## YNi5N3 (Cmcm, #63)
ML-DFT-r2SCAN results
ρλ along the most favorable axis: 15.2 ×10⁻¹⁶ Ω m²

## Ca6Cr3Cu2Te16 (C2/m, #12)
ML-DFT-r2SCAN results
ρλ along the most favorable axis: 28.9 ×10⁻¹⁶ Ω m²

## Ni4Au2Ge7 (C2/m)
ML-DFT-r2SCAN results
ρλ along the most favorable axis: 11.1 ×10⁻¹⁶ Ω m²

## YFe4Al8 (I4/mmm, #139)
ML-DFT-r2SCAN results
ρλ along the most favorable axis: 14.2 ×10⁻¹⁶ Ω m²

## Rh5Fe2Ge (Pbam)
ML-DFT-r2SCAN results
ρλ along the most favorable axis: 16.8 ×10⁻¹⁶ Ω m²

## TiMg3Fe8 (R3m, #160)
ML-DFT-r2SCAN results
ρλ along the most favorable axis: 13.0 ×10⁻¹⁶ Ω m²

## Ce6Pt2S (P21/c)
ML-DFT-r2SCAN results
ρλ along the most favorable axis: 32.9 ×10⁻¹⁶ Ω m²

## Ca8Fe3Rh (Cm, #8)
ML-DFT-r2SCAN results
ρλ along the most favorable axis: 33.3 ×10⁻¹⁶ Ω m²

## LaScMn2As4 (P4mm, #99)
ML-DFT-r2SCAN results
ρλ along the most favorable axis: 21.6 ×10⁻¹⁶ Ω m²

## TaCoNiZn (P1, #1)
ML-DFT-r2SCAN results
ρλ along the most favorable axis: 28.7 ×10⁻¹⁶ Ω m²

## Hf3S (I-4, #82)
ML-DFT-r2SCAN results
ρλ along the most favorable axis: 30.7 ×10⁻¹⁶ Ω m²

## V6NiSi (R-3, #148)
ML-DFT-r2SCAN results
ρλ along the most favorable axis: 13.4 ×10⁻¹⁶ Ω m²

## La3ZnIn2 (P-3m1, #164)
ML-DFT-r2SCAN results
ρλ along the most favorable axis: 25.2 ×10⁻¹⁶ Ω m²

## Tb2Pt4AlZn3 (P-4m2, #115)
ML-DFT-r2SCAN results
ρλ along the most favorable axis: 12.7 ×10⁻¹⁶ Ω m²

## La2Ni5Al4 (C2/m, #12)
ML-DFT-r2SCAN results
ρλ along the most favorable axis: 12.9 ×10⁻¹⁶ Ω m²

## BaFeSb3 (Cmcm, #63)
ML-r2SCAN+rVV10 results
ρλ along the most favorable axis: 21.0 ×10⁻¹⁶ Ω m²

## YAgAu2 (P4/mmm, #123)
ML-DFT-r2SCAN results
ρλ along the most favorable axis: 11.6 ×10⁻¹⁶ Ω m²

## Ti3Pd (P4/mmm, #123)
ML-DFT-r2SCAN results
ρλ along the most favorable axis: 11.3 ×10⁻¹⁶ Ω m²

## Zr21Al12FeRh8 (Pmmm)
ML-DFT-r2SCAN results
ρλ along the most favorable axis: 19.7 ×10⁻¹⁶ Ω m²

## Sc2Zr2Ag (I4/mmm, #139)
ML-DFT-r2SCAN results
ρλ along the most favorable axis: 11.1 ×10⁻¹⁶ Ω m²

## Pd4Pt5Cu2 (P4, #75)
ML-DFT-r2SCAN results
ρλ along the most favorable axis: 7.3 ×10⁻¹⁶ Ω m²

## Sr3AlFe3Ni4Sn2 (C2/m, #12)
ML-DFT-r2SCAN results
ρλ along the most favorable axis: 17.6 ×10⁻¹⁶ Ω m²

## Ti4Pt3Zn4 (Immm, #71)
ML-DFT-r2SCAN results
ρλ along the most favorable axis: 11.1 ×10⁻¹⁶ Ω m²

## TiMoC (P2/m)
ML-DFT-r2SCAN results
ρλ along the most favorable axis: 13.4 ×10⁻¹⁶ Ω m²

## HfSc3Bi4 (Pmmn, #59)
ML-r2SCAN+rVV10 results
ρλ along the most favorable axis: 22.4 ×10⁻¹⁶ Ω m²

## TiCrAl (Amm2, #38)
ML-DFT-r2SCAN results
ρλ along the most favorable axis: 24.9 ×10⁻¹⁶ Ω m²

## La4AsNSe2 (P2/m, #10)
ML-r2SCAN+rVV10 results
ρλ along the most favorable axis: 23.6 ×10⁻¹⁶ Ω m²

## La8Bi3ScTe4 (R-3m, #166)
ML-r2SCAN+rVV10 results
ρλ along the most favorable axis: 25.5 ×10⁻¹⁶ Ω m²

## Ta2NiC (R3m, #160)
ML-DFT-r2SCAN results
ρλ along the most favorable axis: 11.4 ×10⁻¹⁶ Ω m²

## NbWMo2 (P-62m)
ML-DFT-r2SCAN results
ρλ along the most favorable axis: 7.9 ×10⁻¹⁶ Ω m²

## MoAg2Ga (Cmcm, #63)
ML-DFT-r2SCAN results
ρλ along the most favorable axis: 12.2 ×10⁻¹⁶ Ω m²

## Ba2Pd4BiTe3 (P-4m2)
ML-r2SCAN+rVV10 results
ρλ along the most favorable axis: 18.0 ×10⁻¹⁶ Ω m²